tetragonal Cd₂GaLiS₄ (I4̄2m, no. 121) by ML-r2SCAN meta-GGA => universal elastic anisotropy index 1.1
orthorhombic Pt₂W (Cmcm, no. 63) by ML-r2SCAN meta-GGA => universal elastic anisotropy index 0.4
Ni2AuSi (P63/mmc) by ML-r2SCAN meta-GGA => universal elastic anisotropy index 1.5
hexagonal KC₃O₃N₃H₃Cl (P6₃/mmc, no. 194) by ML-r2SCAN meta-GGA => universal elastic anisotropy index 6
trigonal GaGe₇Nd₃Pt₄ (P3̄m1, no. 164) by ML-r2SCAN meta-GGA => universal elastic anisotropy index 0.5
Sr(BBr4)2 (Pbcn) by ML-r2SCAN meta-GGA => universal elastic anisotropy index 1.0
cubic AgMg₂ (Fd3̄m, no. 227) by ML-r2SCAN meta-GGA => universal elastic anisotropy index 0.06
tetragonal Pt₃Sb₁₀Sc₂Ti₆Zn (P4/nmm, no. 129) by ML-r2SCAN meta-GGA => universal elastic anisotropy index 0.3
hexagonal Ca₂Ge₂S₃Se (P6₃, no. 173) by ML-r2SCAN meta-GGA => universal elastic anisotropy index 0.7
orthorhombic CH₅FO₄PSc (P2₁2₁2₁, no. 19) by ML-r²SCAN+rVV10 => universal elastic anisotropy index 1.0
tetragonal Pd₃Si₄TlY₂ (P4̄m2, no. 115) by ML-r2SCAN meta-GGA => universal elastic anisotropy index 0.4
tetragonal Au₂Ba₃CaLaY₃ (P4mm, no. 99) by ML-r2SCAN meta-GGA => universal elastic anisotropy index 0.5
trigonal Mn₃Mo₃Ni₃Pd₄Pt₃ (P3̄m1, no. 164) by ML-r2SCAN meta-GGA => universal elastic anisotropy index 0.8
monoclinic Ca₂Ga₂Ni₄Y (C2/m, no. 12) by ML-r2SCAN meta-GGA => universal elastic anisotropy index 1.0
tetragonal Cu₂Nb₂Ni₁₇Zn (I4/mmm, no. 139) by ML-r2SCAN meta-GGA => universal elastic anisotropy index 0.7
tetragonal Ga₂HfMn₂ (P4/mbm, no. 127) by ML-r2SCAN meta-GGA => universal elastic anisotropy index 0.4
orthorhombic Ag₂CuO₆ (Immm, no. 71) by ML-r2SCAN meta-GGA => universal elastic anisotropy index 3
monoclinic As₃InO₉ (Cc, no. 9) by ML-r2SCAN meta-GGA => universal elastic anisotropy index 0.6
Ba2Ca(BO3)2 (C2/m) by ML-r2SCAN meta-GGA => universal elastic anisotropy index 2.0
tetragonal Ni₂Pt₂Sm (P4/nmm, no. 129) by ML-r2SCAN meta-GGA => universal elastic anisotropy index 0.19
tetragonal NbPd₆Zr (P4/mmm, no. 123) by ML-r2SCAN meta-GGA => universal elastic anisotropy index 0.3
ScHfW3C5 (Pmma) by ML-r2SCAN meta-GGA => universal elastic anisotropy index 0.09
hexagonal Ge₂Sc₄SiSn (P6̄m2, no. 187) by ML-r2SCAN meta-GGA => universal elastic anisotropy index 0.4
monoclinic NiSb₂Ta₂ (C2/m, no. 12) by ML-r2SCAN meta-GGA => universal elastic anisotropy index 0.7
Zr10Co6Si5 (C2/c) by ML-r2SCAN meta-GGA => universal elastic anisotropy index 0.3
tetragonal Li₅Ti₂ (P4/mbm, no. 127) by ML-r2SCAN meta-GGA => universal elastic anisotropy index 2.6
triclinic C₈H₁₄N₂O₇S₂ (P1̄, no. 2) by ML-r2SCAN meta-GGA => universal elastic anisotropy index 3
triclinic Ge₂HLiO₂ (P1̄, no. 2) by ML-r2SCAN meta-GGA => universal elastic anisotropy index 2.8
monoclinic Al₁₃Mg₁₆ (Cm, no. 8) by ML-r2SCAN meta-GGA => universal elastic anisotropy index 0.14
monoclinic AsLaSe (Pc, no. 7) by ML-r2SCAN meta-GGA => universal elastic anisotropy index 0.3
Zr2SbGe (P63/mmc) by ML-r2SCAN meta-GGA => universal elastic anisotropy index 1.1
hexagonal Ba₃Bi₃Ca₂ (P6/mmm, no. 191) by ML-r²SCAN+rVV10 => universal elastic anisotropy index 0.4